At the ML-DFT-r2SCAN level, the (0001) surface plane of SrAl2Ge2 (P-3m1) shows a workfunction of 3.92 eV. At the ML-DFT-r2SCAN level, the (100) surface plane of Ti5Fe4Al (P4/mmm) shows a workfunction of 3.80 eV. According to ML-DFT-r2SCAN, the (001) surface plane of Nb4Co2In4Sn (P2/m) has a workfunction of 4.42 eV. According to ML-DFT-r2SCAN, the (112) surface plane of Ba5As3 (P4/mmm) has a workfunction of 2.05 eV.